Surrogate-model predictions

crystal; functional; work of separation [J/m²]
F-43m CdSe(110) on P-4m2 AlInAs2(100) [zincblende (110)]; ML-estimated r2SCAN+rVV10; 1.4